Surrogate-model predictions for materials that may not exist:

We ran ML-r²SCAN, quasi-harmonic to first order on LiInS$_{2}$ (lithium thioindate) in P3m1, no. 156 and found that its mean linear thermal expansion coefficient at 300 K from r2SCAN is 13 ppm/°C.
We ran ML-r²SCAN+rVV10 on tetragonal iron platinum (001) on an orthorhombic zinc orthostannate (100) [spinel (110)] substrate (remark: this method failed a lab check) and found that its ideal work of separation is 2.6 J m⁻².
When largely disordered La$_{3}$Cr/hafnium oxide, with 2 O/nm² at the interface is calculated with ML-r2SCAN meta-GGA (remark: a learned potential made the glass), the unrelaxed W$_{sep}$ is 3.7 J m⁻².
When Ca$_{9}$La$_{6}$Ge$_{5}$ in P4$_{2}$/n, no. 86 is calculated with ML-DFT (PBEsol), the predicted electronic band gap is 0.0 eV.
We ran ML-r2SCAN meta-GGA on Ba2Pd2Cu in C2/c (remark: without LO-TO splitting) and found that its top zone-centre optical mode is 169 cm-1.
When a (010) slab of K$_{3}$InRu$_{2}$O$_{9}$ in C2/c, no. 15 (from the bulk band edges) is calculated with ML-HSE06 hybrid DFT, the VBM depth below vacuum is 5.8 eV.
When nickel monoaluminide (110) on top of titanium dioxide (101) (anatase type) is calculated with ML-r²SCAN+rVV10 (remark: this method failed a lab check), the ideal work of separation is 0.9 J m⁻².
When Sn$_{3}$S$_{5}$ in P6$_{3}$/mmc, no. 194 is calculated with ML-r²SCAN+rVV10, the shear elastic modulus is 17 GPa.
We ran ML-HSE06 hybrid DFT on Zn$_{8}$Bi$_{3}$Sb$_{13}$ in P1, no. 1 and found that its predicted electronic band gap is 0.7 eV.
When P-3m1 BaMg2As2(0001) on Pnma SnS(100) is calculated with ML-r²SCAN+rVV10 with HSE06 band edges, the valence-band offset (BaMg$_{2}$As$_{2}$ minus SnS) is 0.1 eV.
We ran ML-r2SCAN meta-GGA on VSb$_{3}$Ru$_{2}$O$_{12}$ in P4$_{2}$/mnm, no. 136 and found that its bulk modulus B$_{0}$ is 227 GPa.
We ran ML-r2SCAN meta-GGA on RhGa on InGaAs2(110) and found that its interfacial energy is 0.9 J m⁻².
We ran ML-r²SCAN with hybrid band edges on barium zirconate in contact with indium arsenide (remark: a learned potential made the glass; this method failed a lab check) and found that its conduction-band offset (BaZrO$_{3}$ minus InAs) is 3.2 eV.
When a (130) slab of Zr$_{4}$GaC$_{2}$ in Cmcm, no. 63 is calculated with an ML model of the study of adsorption in HSE06 (starting from r²SCAN's structures), the ΔE_H* (HSE06) is -1.5 eV.
We ran ML-r²SCAN+rVV10 on a (1$\bar{2}$0) slab of In$_{2}$SnSe$_{5}$ in P1, no. 1 (from the bulk band edges) and found that its VBM depth below vacuum is 6.0 eV.
When Si$_{0.9}$Lu$_{0.1}$O$_{1.95}$ in contact with 4H-SiC is calculated with ML-r²SCAN with hybrid band edges (remark: a learned potential made the glass; this method failed a lab check), the conduction-band offset (Si$_{0.9}$Lu$_{0.1}$O$_{1.95}$ minus 4H-SiC) is 2.6 eV.